Ca15V16ReO48 (Cm, #8) | ML-r²SCAN | formation energy per atom: -2.93 eV atom⁻¹